Estimates, from a fitted model

ML-estimated bandgap [eV]
RuP2.7Si0.3: 0.80
SrFBi0.8Dy0.2S2: 1.18
In2Bi3Se7I0.85Br0.15: 1.23
Cd2Si: 0.51
Li2Ge0.06Si0.94O3: 7.55
PdO1.4Se0.6: 1.71
YTa2P3S5N6: 2.34
AlGaBr4: 4.35
Cs2SnI5.36Br0.64 (Fm-3m, cubic): 1.24
BaLi2SiS4: 4.22
Sn0.32Ge0.68Se: 0.99
CrAg(SbS3)2: 1.10
Yb2ZnS4: 2.57
Ge0.6Zn0.4Se: 1.54
K2Y3TaSe8O24: 4.10
Nd3Te(IO2)3: 3.08
Li4SO5: 7.55
TmCrSe3: 0.63
KAs2Cl3O13: 5.49
Ca0.9Sr0.1NdCoO4: 2.03
SnSe0.99Te0.01: 0.86
KNaLaTaO5: 4.71
CsYSe2: 3.16
Tl2Zn5TeSe4S4: 1.74